ML-r2SCAN predicts that trigonal V3Mn2Ru (P-3m1) has a resistivity–mean free path product along the best axis of 12.6 ×10⁻¹⁶ Ω m².

ML-r2SCAN gives Cu5GaSn2 (Pbam) a resistivity–mean free path product along the best axis of 9.5 ×10⁻¹⁶ Ω m².

ML-r2SCAN gives orthorhombic Nb4Si (Imma) a resistivity–mean free path product along the best axis of 14.3 ×10⁻¹⁶ Ω m².

ML-r2SCAN predicts that orthorhombic CaRu2GeN (Cmcm) has a resistivity–mean free path product along the best axis of 12.2 ×10⁻¹⁶ Ω m².

ML-r2SCAN predicts that orthorhombic AcPd3Sn2 (Cmmm) has a resistivity–mean free path product along the best axis of 12.8 ×10⁻¹⁶ Ω m².

ML-r2SCAN predicts that orthorhombic Ba3Ca12Ga4Au13 (Cmcm) has a resistivity–mean free path product along the best axis of 23.6 ×10⁻¹⁶ Ω m².

ML-r2SCAN predicts that orthorhombic Pd3AsSe (Pmc21) has a resistivity–mean free path product along the best axis of 13.9 ×10⁻¹⁶ Ω m².

ML-r2SCAN predicts that orthorhombic FeNi2Si3 (Cmmm) has a resistivity–mean free path product along the best axis of 12.3 ×10⁻¹⁶ Ω m².

ML-r2SCAN gives tetragonal Hf8Sc8Ni7RuPt16 (I-4m2) a resistivity–mean free path product along the best axis of 16.3 ×10⁻¹⁶ Ω m².

ML-r2SCAN gives tetragonal K8Ni2Au3 (P42/m) a resistivity–mean free path product along the best axis of 49.6 ×10⁻¹⁶ Ω m².

ML-r2SCAN gives orthorhombic Sc3Ag (Imm2) a resistivity–mean free path product along the best axis of 17.2 ×10⁻¹⁶ Ω m².

ML-r2SCAN gives orthorhombic Co6SiB2 (Immm) a resistivity–mean free path product along the best axis of 14.0 ×10⁻¹⁶ Ω m².

ML-r2SCAN gives hexagonal FeNi6Co (P-6m2) a resistivity–mean free path product along the best axis of 7.2 ×10⁻¹⁶ Ω m².

ML-r2SCAN gives rhombohedral BaMgMo2 (R-3m) a resistivity–mean free path product along the best axis of 15.4 ×10⁻¹⁶ Ω m².

ML-r2SCAN predicts that orthorhombic Mo2RhPt (Pmmm) has a resistivity–mean free path product along the best axis of 7.0 ×10⁻¹⁶ Ω m².

ML-r2SCAN+rVV10 gives La2RuSe (P4mm) a resistivity–mean free path product along the best axis of 45.1 ×10⁻¹⁶ Ω m².

ML-r2SCAN gives rhombohedral Dy2YInGe3 (R3m) a resistivity–mean free path product along the best axis of 44.4 ×10⁻¹⁶ Ω m².

ML-r2SCAN predicts that monoclinic La3NiIn2 (C2/c) has a resistivity–mean free path product along the best axis of 24.8 ×10⁻¹⁶ Ω m².

ML-r2SCAN gives tetragonal Mg3Al2GaAs3 (P4/mmm) a resistivity–mean free path product along the best axis of 19.8 ×10⁻¹⁶ Ω m².

ML-r2SCAN predicts that rhombohedral CaCu2Pd2Sn2 (R-3m) has a resistivity–mean free path product along the best axis of 9.6 ×10⁻¹⁶ Ω m².

ML-r2SCAN gives Ba2Mg2VInPd4 (I-4m2) a resistivity–mean free path product along the best axis of 22.9 ×10⁻¹⁶ Ω m².

ML-r2SCAN predicts that Hf5MgSn2 (I4/mcm) has a resistivity–mean free path product along the best axis of 15.9 ×10⁻¹⁶ Ω m².

ML-r2SCAN predicts that monoclinic Li14Ag8PdRh (Cm) has a resistivity–mean free path product along the best axis of 16.1 ×10⁻¹⁶ Ω m².

ML-r2SCAN predicts that tetragonal SrHoGa6Au2 (I4mm) has a resistivity–mean free path product along the best axis of 14.6 ×10⁻¹⁶ Ω m².